Estimated by a model fitted to DFT

TaC, vacancy-mediated Mo_Ta (V_Ta partner), rock-salt by ML-predicted r2SCAN → migration barrier 4.83 eV
AlAs in F-43m, vacancy-mediated N_As (V_As partner) in charge state +3, zinc-blende by ML-estimated r2SCAN → migration barrier 2.21 eV
cubic BN, Cd_B bound to a nearest-neighbour B vacancy in charge state -4 by ML-r2SCAN → diffusion barrier 3.26 eV
GeO2 in P42/mnm, S interstitial carrying total charge +2, rutile by surrogate HSE06 → long-range migration barrier 1.64 eV
C in Fd-3m, Y_C-V_C pair carrying total charge -1, diamond-cubic by ML-predicted HSE06 → long-range migration barrier 9.32 eV
HfO2 in P21/c, Fe_Hf–V_Hf complex with charge 0, monoclinic by ML-predicted HSE06 → migration barrier 3.67 eV
ZrO2, Cl_O + V_O complex in charge state -1, tetragonal by estimated r2SCAN → migration barrier 2.92 eV
SiC, vacancy-mediated In_Si (V_Si partner) in the -1 charge state, 3C by estimated HSE06 → migration enthalpy 5.25 eV